Neural-network predictions for real and hypothetical materials (not calculations).

crystal, space group, functional, K0 [GPa]
Si2FePtO6, R3, ML-r2SCAN+U, 177
rhombohedral W2Sr3O9, R-3c, ML-r2SCAN+rVV10, 91